Estimates for ideal, clean interfaces

formula  functional  remark  result
F-43m TiPtSn(100) on P4/nmm PbBrF(001)  estimated r2SCAN+rVV10  -  work of separation (WoS) 0.85 J/m^2
Fm-3m LaBi (100)/Pnma ZrPtGe (001)  estimated r2SCAN+rVV10  -  work of separation (WoS) 1.78 J/m^2
Pm-3m TbMg(100) on I4/mmm Gd2BiO2(103)  estimated r2SCAN+rVV10  -  work of separation (WoS) 1.92 J/m^2
F-43m GaAs (110)/I-42d CdSnP2 (110)  estimated r2SCAN+rVV10  -  work of separation (WoS) 1.67 J/m^2
I4/mmm Sr4P2O (001)/P2/c ZnWO4 (111)  estimated r2SCAN+rVV10  -  work of separation (WoS) 0.77 J/m^2
Fm-3m GeTe(110) on F-43m LiZnN(110)  estimated r2SCAN+rVV10  -  work of separation (WoS) 0.95 J/m^2
P6/mmm ThNi2 (0001)/C2/m CuAl (11-2)  estimated r2SCAN+rVV10  -  work of separation (WoS) 4.08 J/m^2
P63/mmc Sm(0001) on P6/mmm ThNi2(0001)  estimated r2SCAN+rVV10  -  work of separation (WoS) 3.28 J/m^2
Pnma FeB (001)/Fm-3m TiN (100)  estimated r2SCAN+rVV10  -  work of separation (WoS) 2.48 J/m^2
P3112 V6C5(0001) on Fm-3m PtIn2(111)  estimated r2SCAN+rVV10  -  work of separation (WoS) 2.25 J/m^2
P63/mmc Ta3AlC2(0001) on Im-3m Na(110)  estimated r2SCAN+rVV10  -  work of separation (WoS) 1.8 J/m^2
Pnma PtSi (101)/Cmc2_1 Cs2Se3 (110)  estimated r2SCAN+rVV10  this method failed a lab check: work of separation  work of separation (WoS) 0.92 J/m^2
Pm-3m LaPd3 (110)/Fm-3m Cu (111)  estimated r2SCAN+rVV10  -  work of separation (WoS) 3.04 J/m^2
Ir (111) on Mg-ended KMgF3 (001)  estimated r2SCAN+rVV10  this method failed a lab check: a work of adhesion's change between two substrates  interfacial cleavage energy 0.57 J/m^2
P6_3/mmc Co (10-10)/P4/nmm LaOCl (001)  estimated r2SCAN+rVV10  this method failed a lab check: work of separation  work of separation (WoS) 0.61 J/m^2
P2_1/c Ca3WO6 (010)/P-4m2 Ga2AsP (100) [zincblende (110)]  estimated r2SCAN+rVV10  -  work of separation (WoS) 1.33 J/m^2
R-3m Ti8C5 (01-12)/P4_2/mnm RuO2 (101)  estimated r2SCAN+rVV10  -  work of separation (WoS) 4.35 J/m^2
P4_132 Mo3Al2C (110)/R-3c AlF3 (10-14)  estimated r2SCAN+rVV10  this method failed a lab check: work of separation  work of separation (WoS) 1.07 J/m^2
CuZn(110) on C(111) (diamond structure)  estimated r2SCAN+rVV10  this method failed its lab check  interfacial cleavage energy 1.35 J/m^2
Ama2 Sr2SnS4 (010)/R-3m SrZrN2 (10-14)  estimated r2SCAN+rVV10  -  work of separation (WoS) 0.77 J/m^2
Rh (111) on MgAl2O4 (001)  estimated r2SCAN+rVV10  this method failed a lab check: a work of adhesion's change between two substrates  interfacial cleavage energy 1.13 J/m^2
Mg (0001) on O-ended PtCoO2 (0001)  estimated r2SCAN+rVV10  this method has passed no lab check, and failed one on pairs that react  interfacial cleavage energy 4.54 J/m^2
Pm-3m LaSn3 (100)/Fm-3m CeO2 (111)  estimated r2SCAN+rVV10  this method failed a lab check: work of separation  work of separation (WoS) 1.6 J/m^2
Fm-3m Pt (100)/Cmcm YSi (111)  estimated r2SCAN+rVV10  -  work of separation (WoS) 4.61 J/m^2